Rough figures, taken from calculations and perturbed at random.

With approximate HSE06, the complex binding energy for neutral pair from neutral constituents (energy released on pairing) for a vacancy of N next to a vacancy of Si in beta-Si3N4 (P63/m) (remark: v_Si can rearrange into a lower defect) is 5.7 eV.
Density functional theory with approximate HSE06 puts the complex binding energy for neutral pair from neutral constituents (energy released on pairing) for the complex formed by a substitutional Al dopant and a C self-interstitial in cubic diamond (carbon) at about 2.97 eV.
The complex binding energy for neutral pair from neutral constituents (energy released on pairing) for the complex formed by a Mg-for-Al substitution and a Sr-for-La substitution in rhombohedral LAO, according to approximate HSE06, is about 0.9 eV.
The complex binding energy for neutral pair from neutral constituents (energy released on pairing) obtained with approximate HSE06 for the complex formed by a Si-for-In substitution and a Zn-for-In substitution in bixbyite indium(III) oxide (Ia$\bar{3}$, No. 206) is about 1.57 eV.
Approximate HSE06 complex binding energy for neutral pair from neutral constituents (energy released on pairing) for the complex formed by a substitutional Bi dopant and a substitutional Sn dopant in Si (silicon): 0.32 eV.
For a system consisting of Sb on Si's site next to interstitial Ni in diamond cubic Si (Fd-3m), the approximate HSE06 complex binding energy for neutral pair from neutral constituents (energy released on pairing) is -0.1 eV.
Checked the approximate HSE06 complex binding energy for neutral pair from neutral constituents (energy released on pairing) for the complex formed by a Si-for-Hf substitution and an O vacancy in HfZrO$_4$ (HZO) (Pc, No. 7, ordered alloy) and got about 1.06 eV.
The approximate HSE06 complex binding energy for neutral pair from neutral constituents (energy released on pairing) for the complex formed by a substitutional Te dopant and an interstitial N atom in Si (silicon) is about 1.68 eV.
Going by approximate HSE06, the complex binding energy for neutral pair from neutral constituents (energy released on pairing) for the complex formed by a Ti vacancy and an interstitial H atom in rutile titania (P4$_2$/mnm, No. 136) (remark: sensitive to the host's soft mode; the host may rearrange around v_Ti–H_i(0); the host may rearrange around v_Ti(0)) should be 2.19 eV.
In the case of the complex formed by a Ga-for-Al substitution and a Zn-for-Al substitution in α-aluminum oxide (R$\bar{3}$c, No. 167), the complex binding energy for neutral pair from neutral constituents (energy released on pairing) from approximate HSE06 is -0.38 eV.
For reference, the approximate HSE06 complex binding energy for neutral pair from neutral constituents (energy released on pairing) for the complex formed by an Ag-for-Zn substitution and a Zn vacancy in zinc blende ZnS (F$\bar{4}$3m, No. 216) (remark: the host may rearrange around Ag_Zn–v_Zn(0); Ag_Zn–v_Zn can rearrange into a lower defect) is about 0.52 eV.
Within the approximate HSE06 approximation, the complex binding energy for neutral pair from neutral constituents (energy released on pairing) for the complex formed by a La-for-Hf substitution and a Sn-for-Hf substitution in monoclinic hafnia takes the value about 0.9 eV.
The approximate HSE06 data give the complex binding energy for neutral pair from neutral constituents (energy released on pairing) for the complex formed by a B-for-Ge substitution and a P-for-Ge substitution in zinc blende SiGe (ordered alloy) as about 1.3 eV.
Checked the approximate HSE06 complex binding energy for neutral pair from neutral constituents (energy released on pairing) for Al on B's site next to a vacancy of N in h-BN (P63/mmc) and got about 3.31 eV.
Modelling F on O's site next to a vacancy of O in theta-Al2O3 (C2/m) with approximate HSE06, one finds that the complex binding energy for neutral pair from neutral constituents (energy released on pairing) is 1.0 eV.
